# Output of a DFT surrogate for real and hypothetical materials (not simulated directly)

With ML-DFT (r2SCAN), we obtain for Ca2V2MoO10 (space group P-1) a static relative permittivity of 12.3.
Calculations on CaIn2Te4 (space group Cccm) with ML-r²SCAN and r²SCAN+rVV10 yield a static relative permittivity of 15.8.
Calculations on C₁₂H₁₆N₂O₄ (space group Cmc2₁, #36) with ML-r²SCAN and r²SCAN+rVV10 yield a static relative permittivity of 3.75.
With ML-hybrid DFT (HSE06), we obtain for La2Hf2O7 (space group Fd-3m) a static relative permittivity of 26.6.
With ML-r²SCAN and r²SCAN+rVV10, we obtain for Cd₄BeSe₅ (space group I4̄, #82) a static relative permittivity of 9.8.
Calculations on Dy₂CdGeO₆ (space group P2₁/c, #14) with ML-hybrid DFT (HSE06) yield a static relative permittivity of 18.6.
Calculations on Ga₁₀Si₂S₁₁ (space group Cc, #9) with ML-r²SCANh yield a static relative permittivity of 10.3.
With ML-r²SCAN and r²SCAN+rVV10, we obtain for Ba(OH)Mn·4H₂O (space group P1̄, #2) a static relative permittivity of 7.8.
Calculations on RbErZr₂O₆ (space group P2/m, #10) with ML-r²SCAN0 yield a static relative permittivity of 11.8.
Calculations on Ba₄CaTiNb₂O₁₂ (space group R3̄m, #166) with ML-DFT (r2SCAN) yield a static relative permittivity of 70.
With ML-DFT (r2SCAN), we obtain for H₁₂C₁₃BrN₅ (space group R3̄, #148) a static relative permittivity of 3.78.
With ML-r²SCAN+U and HSE06, we obtain for Mg₂V₂CuO₈ (space group I4̄, #82) a static relative permittivity of 10.2.